Surrogate-model predictions

## Pm-3m TiIr3(110) on Fm-3m Rb2O(110)
ML-r2SCAN+rVV10 results
remark: this method failed a lab check: work of separation
work of separation (WoS): 1.88 J/m2